In place of calculations or measurements, all entries below give a machine-learned model's estimate of what the named method would yield. Some random noise has been added.

The estimated DFT-r2SCAN value of the relaxed work of separation for Nb(110) bonded to rock salt-structured TiN(001) with 4.5e14 H atoms per square centimetre in between (remark: not checked against measurements) is 1.7 J/m^2.
Here the work of separation (relaxed, with the impurity staying on whichever surface gives the lower energy) for scheelite-structured CaMoO4(112) covered first with 13.4 atoms of B per square nanometre and then with Pb(111) (remark: not checked against measurements) is given by estimated DFT-r2SCAN as about 0.27 J/m^2.
The estimated DFT-r2SCAN data give the relaxed separation energy per unit area for an interface holding 10.7 Cl atoms per square nanometre between Ag(111) and spinel-structured MgAl2O4(001) (remark: not checked against measurements) as 0.0 J/m^2.
The complex binding energy (neutral defects, > 0 is attractive) that estimated DFT-HSE06 assigns to a boron substitutional complexed with a carbon substitutional in diamond-cubic germanium is -0.3 eV.
Estimated DFT-HSE06 | the Pd–vacancy pair in Si-I | E$_{b}$ for neutral pair from neutral constituents (positive = bound) | 2.8 eV
